# ML estimates for possibly hypothetical materials

formula & symmetry & case & method & result \\
\hline
Y2Ag3InAl4 & P-4m2 & - & ML-r²SCAN & hyperbolic spectral bandwidth Δ(ħω) 0.00 eV \\
Rh2Pt6SnLa3 & R3m & - & ML-r²SCAN & Im ε_inter at ħω = 3 eV 15 \\
Zn2Co3La & P6/mmm & - & ML-r²SCAN & Im ε_inter at ħω = 1.25 eV 30 \\
Al2Ni3W & P4/mmm & - & ML-r²SCAN & Debye velocity 3.5 km/s \\
HfPS4 & P2/c & - & ML-r²SCAN & universal anisotropy index (5G_V/G_R + K_V/K_R − 6) 3 \\
PdPrKO3 & C2/m & - & ML-r²SCAN & conduction-band polaron binding energy 107 meV \\
Ba8Ca7HfI7N7Cl6 & Pc & - & ML-r²SCAN+rVV10 & hole effective mass along c 8 m₀ \\
Ni4YP12 & Im-3 & - & ML-r²SCAN & Im ε_inter at ħω = 2 eV 17 \\
Ag2Gd3LiSe3S3 & P21 & absolute temperature 300 K & ML-r²SCAN & 50% thermal conductivity accumulation frequency 27 cm^-1 \\
Y2SbH3 & C2/m & - & ML-r²SCAN shifted to the HSE06 gap & Abbe number V_d 8 \\
AlHgCl4 & P-1 & - & ML-r²SCAN + spin-orbit coupling & valence-band linear Rashba/Dresselhaus spin-splitting coefficient 0.000 eV Å \\
AgCoCsSe2 & Cmme & - & ML-HSE06 & estimated lowest direct bandgap including spin-orbit interaction 2.4 eV \\